Rough figures, taken from calculations and perturbed at random

Q: What does approximate HSE06 give for a C–Zn defect pair (C(Ga)–Zn(Ga)) in alpha-GaN?
A: The transition level below conduction band (+1/0) is 2.52 eV.